Calculated results with some random noise added

We ran approximate r2SCAN meta-GGA on C interstitial migration in rhombohedral YOF (charge state -2) (remark: At the highest saddle the closed shell isn't the lowest electronic state) and found that its migration barrier in the (0 0 1) plane is 2.15 eV.

We ran approximate HSE06 hybrid DFT on vacancy-mediated N diffusion on the O sublattice in wurtzite BeO (charge state +1) and found that its migration barrier in the (0 0 1) plane is 2.59 eV.

When Ca migration by the interstitial mechanism in ZrSiO4 (I41/amd) (zircon-type, charge +2) is calculated with approximate r2SCAN meta-GGA, the Em along [0 0 1] is 0.15 eV.

When Cl migration by the interstitial mechanism in Y3Al5O12 (Ia-3d) (garnet, charge -1) is calculated with approximate r2SCAN meta-GGA (remark: In r2SCAN a form with the displaced host atom further from the guest, or the host further rearranged, lies up to 0.7 eV below the lowest compact form), the Em along [1 -1 1] is 1.35 eV.

When vacancy-mediated Sn diffusion on the Ir sublattice in fcc Ir is calculated with approximate r2SCAN meta-GGA, the migration energy (Em) for three-dimensional transport is 2.4 eV.

When Au interstitial migration in bixbyite Y2O3 (charge state -1) is calculated with approximate r2SCAN meta-GGA, the migration energy (Em) for three-dimensional transport is 1.31 eV.

We ran approximate HSE06 hybrid DFT on Co interstitial migration in hexagonal La2O3 (charge state 0, unpaired electrons: 1) and found that its migration barrier in the (0 0 1) plane is 0.41 eV.

When Zr migration by the interstitial mechanism in GaP (F-43m) (zinc-blende, charge 0, unpaired electrons: 2) is calculated with approximate r2SCAN meta-GGA, the migration energy (Em) for three-dimensional transport is 1.43 eV.

When Mo migration by the vacancy mechanism in Ag (Fm-3m) (fcc, on Ag's site, paired with a vacancy of Ag) is calculated with approximate r2SCAN meta-GGA, the migration energy (Em) for three-dimensional transport is 1.43 eV.